Estimates from a network trained on simulations for materials that may not exist

Calculations on Hf2Sc7Ag4PtN (P-6m2) with ML-DFT-r2SCAN yield a resistivity ρ at 300 K of 99 μΩ-cm.
With ML-r2SCAN+U, we obtain for BaB5O4 (Pmn2_1) a B0 of 153 GPa.
With ML-r2SCAN+rVV10 with HSE06 band edges, we obtain for the CuZn(110)–YF3(010) interface a φBn of 3.90 eV.
Calculations on LiMgPN4·6H2O (Pmn21) with ML-DFT-r2SCAN yield a predicted energy band gap of 5.40 eV.
Calculations on a (111)-oriented HoPaO4 surface (P4_2/mmc) with ML-DFT-r2SCAN (remark: 4f levels left out) yield an ionisation energy of 6.46 eV.
With ML-DFT-r2SCAN, we obtain for a (310)-oriented MgSc5In8 surface (F-43m) a surface energy of 0.96 J m-2.
With ML-DFT-r2SCAN, we obtain for Sr4ZrRu3O12 (P-1) a ΔHf of -2.43 eV per atom.
With ML-DFT-r2SCAN, we obtain for Sn and Zn on each other's sites in Ta5ZnSn3 (P63/mcm) (charge: 0) a formation energy of a close antisite pair of 1.20 eV.